Machine-learning estimates, not calculations

crystal  method  work of interfacial separation [J m-2]
Fm-3m Co$_2$MnGa(110)/P4/mmm FePd(101) stack  ML-r²SCAN+rVV10  3.93